Rough figures, taken from calculations and perturbed at random

We ran approximate HSE06 hybrid DFT on a nearest-neighbor Mg_{Hf}–Y_{Hf} pair in ordered Hf₀.₅Zr₀.₅O₂ (No. 7) (an ordered alloy) (remark: the host may rearrange around Mg_Hf–Y_Hf(+1); Mg_Hf–Y_Hf can rearrange into a lower defect) and found that its transition level below conduction band (+1/0) is 5.07 eV.